Machine-learned estimates follow: all values approximate what the named method would give, and none is a calculation or measurement. Some random noise has been added.

With exchange and correlation described by ML-estimated DFT-r2SCAN, the relaxed adhesion energy (work per area to split the interface, minimized over which surface keeps the impurity) for Ir (111) in contact with α-silicon nitride-structured Si3N4 (0001) across an interface containing carbon at a coverage of 0.56 ML (remark: not checked against measurements) is 1.74 J/m2.
We consider the Ta (110)-on-Ti-ended Ti5Si3 (0001) interface carrying 0.56 ML of fluorine (remark: this method has passed no lab check, and failed one on pairs that react), for which the ML-estimated r2SCAN+rVV10 separation energy per unit area (after relaxation, impurity kept on the side that minimizes the energy) is 1.5 J/m2.
Result for the interface between Ti (0001) and YF3 (001) containing zirconium at a coverage of 0.58 ML (remark: not checked against measurements), ML-estimated DFT-r2SCAN level, relaxed interfacial work of separation: 1.1 J/m2.
Within ML-estimated DFT-r2SCAN, the relaxed work of separation (impurity left on the energetically preferred surface) for CoAl (110) bonded to C54-structured TiSi2 (001) with 6.4 atoms of fluorine per square nanometre in between (remark: not checked against measurements) comes to 0.9 J/m2.
Q: What is the ML-estimated DFT-r2SCAN relaxed separation energy per unit area for In (101) deposited over chlorine impurities at 1.2e15 cm⁻² on ZnO (11-20) (remark: not checked against measurements)? A: 0.8 J/m2.
Going by ML-estimated r2SCAN+rVV10, the relaxed separation energy per unit area for Nb (110) on LiYF4 (101) with hydrogen at 1.08 monolayer coverage trapped beneath the film (remark: this method failed a lab check: a work of adhesion's change between two substrates) should be 0.5 J/m2.
Estimated work of separation (relaxed separated slabs minus the joined interface, per unit area, with the impurity on its preferred side) for α-cristobalite-structured SiO2 (001) coated with TiN (001), with 2.1 sulfur atoms per square nanometre at the boundary (remark: this method failed a lab check: a work of adhesion's change between two substrates) (ML-estimated r2SCAN+rVV10): 1.5 J/m2.
In the ML-estimated DFT-r2SCAN description of Ru (0001) on ε-TaN-structured TaN (11-20) with chlorine at an areal density of 13.4 nm^-2 where the two meet (remark: not checked against measurements), the relaxed adhesion energy (work per area to split the interface, minimized over which surface keeps the impurity) is about 0.98 J/m2.
For NiAl (110) on CoSi2 (110) with 4.2e14 oxygen atoms per square centimetre trapped beneath the film (remark: not checked against measurements), the relaxed interfacial work of separation expected from ML-estimated DFT-r2SCAN is 1.53 J/m2.
The predicted work of separation (relaxed separated slabs minus the joined interface, per unit area, with the impurity on its preferred side) for the interface between Bi (0001) and TiSi (210) containing hydrogen at 1.12 monolayer coverage (remark: this method has passed no lab check, and failed one on pairs that react), using ML-estimated r2SCAN+rVV10, is 0.9 J/m2.
Entry for the Pd (001)/PdCoO2 (01-12) stack with a sheet density of 5.8e14 sulfur atoms per cm² between the layers (remark: this method has passed no lab check, and failed one on pairs that react): ML-estimated r2SCAN+rVV10 interfacial work of separation = 1.1 J/m2.
The ML-estimated r2SCAN+rVV10 result for the interfacial work of separation of the Mo (110)/TiO2-ended SrTiO3 (001) junction incorporating 3.3 atoms/nm² of hydrogen (remark: this method failed a lab check: a work of adhesion's change between two substrates) is 1.7 J/m2.
If ML-estimated DFT-r2SCAN is used for the interface between Sb (0001) and Ta2O5 (100) containing 0.57 ML of carbon (remark: not checked against measurements), the resulting work of separation (relaxed separated slabs minus the joined interface, per unit area, with the impurity on its preferred side) is 0.01 J/m2.
